ML estimates for materials that may not exist (not calculations)

When As2Ba2Mg (space group P21/c) is calculated with ML-r2SCAN+rVV10, the electron m* (∥ c) is 0.8 m_e.

We ran ML-r2SCAN on N4Sr2TiZr (space group P4mm) and found that its electron m* (∥ c) is 2.0 m_e.

When B9Cs3H35Li5 (space group R-3m) is calculated with ML-r2SCAN, the electron m* (∥ c) is 1.2 m_e.

When CsRb2Se4Ta (space group I-42m) is calculated with ML-r2SCAN+rVV10, the electron m* (∥ c) is 1.1 m_e.

We ran ML-r2SCAN on Rb3Mn2H9 (space group P-1) and found that its electron m* (∥ c) is 3 m_e.

When BaCaO7V2 (space group Pnma) is calculated with ML-r2SCAN, the electron m* (∥ c) is 7 m_e.

We ran ML-r2SCAN+rVV10 on Br6KRhSr (space group P312) and found that its electron m* (∥ c) is 5 m_e.

We ran ML-r2SCAN+rVV10 on Rb2InBr5 (space group I4mm) and found that its electron m* (∥ c) is 0.6 m_e.

We ran ML-r2SCAN+rVV10 on CsAuSiS3 (space group C2/m) and found that its electron m* (∥ c) is 0.6 m_e.

We ran ML-r2SCAN+rVV10 on InLa3S6 (space group Cmc21) and found that its electron m* (∥ c) is 1.6 m_e.

We ran ML-r2SCAN+rVV10 on Rb2TlScBr6 (space group R-3) and found that its electron m* (∥ c) is 2.4 m_e.

When N2Na4O2Se (space group P1) is calculated with ML-r2SCAN, the electron m* (∥ c) is 0.5 m_e.

We ran ML-r2SCAN+rVV10 on Ca3PbSc2Se6Te (space group Fmm2) and found that its electron m* (∥ c) is 0.6 m_e.

We ran ML-r2SCAN+U+rVV10 on Br9Cs3Zn2 (space group P63/mmc) and found that its electron m* (∥ c) is 2.3 m_e.

When CrF8SrV2 (space group Cmmm) is calculated with ML-r2SCAN+U, the electron m* (∥ c) is 1.9 m_e.

We ran ML-r2SCAN on CdF6Sn (space group R-3) and found that its electron m* (∥ c) is 0.5 m_e.

When EuGe2O7Rb3 (space group P63/mmc) is calculated with ML-r2SCAN, the electron m* (∥ c) is 12 m_e.

We ran ML-r2SCAN on Be3Cs6Hf3MgO40U9 (space group R-3m) and found that its electron m* (∥ c) is 26 m_e.

We ran ML-r2SCAN on SrCdO2 (space group R-3m) and found that its electron m* (∥ c) is 0.3 m_e.

When O2Pa2STe2 (space group R-3m) is calculated with ML-r2SCAN+rVV10, the electron m* (∥ c) is 5 m_e.

We ran ML-r2SCAN on HfO12Ra4Ti3 (space group Cmmm) and found that its electron m* (∥ c) is 1.2 m_e.

We ran ML-r2SCAN on K8O48Pb3PuTe12 (space group P1) and found that its electron m* (∥ c) is 3 m_e.

When Br4LiNaSn (space group Imma) is calculated with ML-r2SCAN+rVV10, the electron m* (∥ c) is 0.9 m_e.

We ran ML-r2SCAN on H2K2O7P2 (space group P-3m1) and found that its electron m* (∥ c) is 0.5 m_e.